Neural-network predictions for materials that may not exist (not calculations):

ML-r²SCAN run on Fe4LaSiB2 in I4/mcm, no. 140, (001) surface plane finished: r2SCAN E_ad(COOH) = -2.47 eV
ML-r²SCAN run on largely disordered La on amorphous HfSiO4 (remark: a learned potential made the glass; this method failed a lab check) finished: effective gate work function φ_m,eff = 3.65 eV
ML-r²SCAN run on BaGd2ZnO5 in I4/mcm, (213) surface finished: surface energy σ = 1.16 J m⁻²
ML-r2SCAN+rVV10 run on a-In2O3-MgO-SnO2-SiO2 (31.3 mol% SnO2, 20.5 mol% In2O3 and 15.7 mol% SiO2, balance MgO) (remark: a learned potential made the glass) finished: energy of formation ΔE_f = -2.20 eV atom⁻¹
ML-r2SCANh run on NaLi2YSb2 in P1 finished: estimated E_gap = 0.93 eV
ML-HSE06 run on WSe2 in P63/mmc, no. 194, substitutional Ta on the W site (Ta_W) (remark: further charges may be stable) finished: (0/−1) charge transition level above the VBM = 0.12 eV
ML-r2SCAN+rVV10 run on a-Se61Ge21S18 (remark: a learned potential made the glass) finished: energy of formation ΔE_f = -0.12 eV atom⁻¹
ML-r²SCAN run on AlRuSc2 in Fm-3m, no. 225 finished: shear modulus of elasticity = 48.2 GPa
ML-r²SCAN run on Cl in Mo at 750 K finished: grain boundary segregation free energy = -2.22 eV
ML-r²SCAN run on Zn6VMg in P4/mmm, no. 123, neutral Mg vacancy (Vac_Mg), Mg-rich finished: ΔE_f = 0.73 eV
ML-r²SCAN run on TiCaF6 in R-3, no. 148, (0001) surface plane finished: surface energy σ = 0.38 J m⁻²
ML-HSE06 run on ZrCaO3 in Pnma, no. 62, substitutional Fe on the Zr site (Fe_Zr) (remark: further charges may be stable) finished: (0/−1) charge transition level above the VBM = 1.33 eV
ML-r2SCAN+U+rVV10 run on Mn5SrCl12 in C2/m, no. 12 finished: hole effective mass = 5.9 m₀
ML-r²SCAN run on Bi2Ga4Ta5 in C2/m, no. 12, (001) surface plane finished: vacuum work function = 4.17 eV
ML-r²SCAN run on IrLa2Ca in R-3m, no. 166, (01-12) surface plane finished: surface energy σ = 0.55 J m⁻²
ML-r²SCAN run on MoNi3O6 in C2, no. 5, (201) surface plane finished: surface energy σ = 0.88 J m⁻²
ML-r²SCAN run on Ti12Zr3RhBa16O48 in R3m, no. 160 finished: m_e* = 11.6 m₀
ML-HSE06 run on PdP2S6 in C2, no. 5, (11-1) surface plane, from the bulk band edges finished: ionization energy = 6.55 eV
ML-HSE06 + spin-orbit coupling run on In0.3125Al0.6875N/GaN on AlN(0001) (remark: this method failed a lab check) finished: barrier height for holes going from In0.3125Al0.6875N to GaN = 0.05 eV
ML-r2SCAN+rVV10 run on I4/mmm SrGa4(112) on I-43d Bi4Si3O12(110) (remark: this method failed a lab check) finished: work of separation W_sep = 1.11 J m⁻²
ML-r²SCAN run on Ag2MgInS4 in I-4 finished: ΔE_f = -0.64 eV atom⁻¹
ML-r²SCAN run on Ir4Rh5Fe4 in I4/m, no. 87, neutral Rh vacancy (V_Rh), Rh-rich finished: ΔE_f = 1.90 eV
ML-r²SCAN run on InYNa2Se4 in P2/c, no. 13 finished: clamped-ion dielectric permittivity ε(∞) = 6.14
ML-r2SCAN on a learned potential's paths run on SrS in Fm-3m, no. 225, migration of the S vacancy, ion charge: -2, path: the easiest finished: activation energy for migration = 1.88 eV
ML-r²SCAN run on amorphous H32Mo33Ni25O10 at 2.432 g/cm³ (remark: a learned potential made the glass) finished: static dielectric constant = 16.3
ML-r²SCAN run on amorphous La72Sb28 oxide (remark: a learned potential made the glass) finished: per-atom formation energy = -3.02 eV atom⁻¹
ML-r²SCAN run on InSr3As3 in Cmce, no. 64 finished: shear modulus of elasticity = 23.1 GPa
ML-r²SCAN run on PtNi16Pr15 in Fm-3m, no. 225, (111) surface plane finished: surface energy σ = 0.96 J m⁻²
ML-r2SCAN+rVV10 run on a-In2O3-SiO2-MgO (34.2 mol% In2O3 and 21.5 mol% MgO, balance SiO2) (remark: a learned potential made the glass) finished: energy of formation ΔE_f = -2.38 eV atom⁻¹
an ML model of a dielectric-dependent hybrid + spin-orbit coupling run on CaHfO3–BaTi0.75Sn0.25O3 heterointerface grown on BiAl0.75Lu0.25O3(001) (remark: this method failed a lab check) finished: barrier height for holes going from CaHfO3 to BaSn0.25Ti0.75O3 = -0.28 eV
ML-HSE06 + spin-orbit coupling run on Ge0.25Si0.75–Ge0.3125Si0.6875 heterointerface grown on Si(001) (remark: this method failed a lab check) finished: barrier height for electrons going from Si0.75Ge0.25 to Si0.6875Ge0.3125 = 0.02 eV
ML-r2SCAN and r2SCAN+rVV10 run on PrRbSiSe4 in P21, no. 4 finished: low-frequency dielectric constant = 9.5